formula & theory & remark & low-frequency dielectric constant \\
\hline
amorphous Ba0.53Hf0.47Ox & ML-DFT (r2SCAN) & a learned potential made the glass & 15.3 \\